Formula  Method  Remark  Electron barrier from the first layer into the second [eV]
CaZr0.75Hf0.25O3/K0.5Na0.5TaO3 heterojunction, pseudomorphic on SrTiO3(001)  an ML model of a dielectric-dependent hybrid + spin-orbit coupling  this method failed a lab check  -2.2
SrZrO3/LaAl0.25In0.75O3 heterojunction, pseudomorphic on SrTiO3(001)  an ML model of a dielectric-dependent hybrid + spin-orbit coupling  this method failed a lab check  0.2
KNbO3/Ba0.5Ca0.5HfO3 heterojunction, pseudomorphic on PbSnO3(001)  an ML model of a dielectric-dependent hybrid + spin-orbit coupling  this method failed a lab check  2.7
Sr0.5Pb0.5Hf0.5Ti0.5O3/LaScO3 heterojunction, pseudomorphic on BaSn0.5Ge0.5O3(001)  an ML model of a dielectric-dependent hybrid + spin-orbit coupling  this method failed a lab check  1.8
K0.5Na0.5TaO3/NaNbO3 on KNbO3(001)  an ML model of a dielectric-dependent hybrid + spin-orbit coupling  this method failed a lab check  -0.5
β-Al0.75In0.5Ga0.75O3/β-(In0.25Ga0.75)2O3 heterojunction, pseudomorphic on β-Al0.5Ga1.5O3(010)  an ML model of a dielectric-dependent hybrid + spin-orbit coupling  this method failed a lab check  -0.5
β-Al1.25In0.25Ga0.5O3/β-AlIn0.5Ga0.5O3 heterojunction, pseudomorphic on β-Al0.5Ga1.5O3(−201)  an ML model of a dielectric-dependent hybrid + spin-orbit coupling  this method failed a lab check  -0.5
β-Al0.75In0.25GaO3/β-AlScO3 on β-AlIn0.25Ga0.75O3(010)  an ML model of a dielectric-dependent hybrid + spin-orbit coupling  this method failed a lab check  1.4
AgNbO3/KTaO3 heterojunction, pseudomorphic on PbZr0.25Ge0.75O3(001)  an ML model of a dielectric-dependent hybrid + spin-orbit coupling  this method failed a lab check  0.6
β-(Al0.125Ga0.875)2O3/β-Al0.75In0.5Ga0.75O3 heterojunction, pseudomorphic on β-Al0.75In0.25GaO3(010)  an ML model of a dielectric-dependent hybrid + spin-orbit coupling  this method failed a lab check  -0.3
Sr0.5Pb0.5HfO3/Ba0.5Ca0.5HfO3 heterojunction, pseudomorphic on PrScO3(001)  an ML model of a dielectric-dependent hybrid + spin-orbit coupling  this method failed a lab check  0.6
β-(Al0.375Ga0.625)2O3/β-Al1.25In0.5Ga0.25O3 heterojunction, pseudomorphic on β-In0.25Ga1.75O3(−201)  an ML model of a dielectric-dependent hybrid + spin-orbit coupling  this method failed a lab check  0.2
β-Al0.5In0.5GaO3/β-(Al0.25Ga0.75)2O3 heterojunction, pseudomorphic on β-In0.25Ga1.75O3(−201)  an ML model of a dielectric-dependent hybrid + spin-orbit coupling  this method failed a lab check  0.1
PbHfO3/SrTiO3 on La0.5Y0.5ScO3(001)  an ML model of a dielectric-dependent hybrid + spin-orbit coupling  this method failed a lab check  -0.4
BiGa0.75Sc0.25O3/LaGa0.5Sc0.5O3 heterojunction, pseudomorphic on PrScO3(001)  an ML model of a dielectric-dependent hybrid + spin-orbit coupling  this method failed a lab check  2.3
La0.5Bi0.5Al0.75Sc0.25O3/NaSbO3 heterojunction, pseudomorphic on AgNbO3(001)  an ML model of a dielectric-dependent hybrid + spin-orbit coupling  this method failed a lab check  -2.0
β-Al1.25In0.5Ga0.25O3/β-Al0.75In0.5Ga0.75O3 heterojunction, pseudomorphic on β-Al1.25In0.25Ga0.5O3(010)  an ML model of a dielectric-dependent hybrid + spin-orbit coupling  this method failed a lab check  -0.5
La0.5Bi0.5Al0.75Sc0.25O3/Ba0.5Pb0.5Zr0.5Sn0.5O3 on Sr0.5Pb0.5Hf0.5Ti0.5O3(001)  an ML model of a dielectric-dependent hybrid + spin-orbit coupling  this method failed a lab check  0.3
LaGa0.5Sc0.5O3/PbZr0.5Hf0.5O3 heterojunction, pseudomorphic on BaTiO3(001)  an ML model of a dielectric-dependent hybrid + spin-orbit coupling  this method failed a lab check  -2.6
LaScO3/K0.5Na0.5SbO3 heterojunction, pseudomorphic on SrSnO3(001)  an ML model of a dielectric-dependent hybrid + spin-orbit coupling  this method failed a lab check  -4.0
SrSnO3/LaScO3 heterojunction, pseudomorphic on LaInO3(001)  an ML model of a dielectric-dependent hybrid + spin-orbit coupling  this method failed a lab check  2.7
β-Ga2O3/β-Al0.75In0.5Ga0.75O3 heterojunction, pseudomorphic on β-Al0.25In0.25Ga1.5O3(010)  an ML model of a dielectric-dependent hybrid + spin-orbit coupling  this method failed a lab check  0.0
SrSnO3/La0.5Bi0.5Sc0.5Lu0.5O3 heterojunction, pseudomorphic on KSbO3(001)  an ML model of a dielectric-dependent hybrid + spin-orbit coupling  this method failed a lab check  1.0
LaAl0.25Sc0.75O3/KTa0.75Nb0.25O3 heterojunction, pseudomorphic on PbHfO3(001)  an ML model of a dielectric-dependent hybrid + spin-orbit coupling  this method failed a lab check  -2.7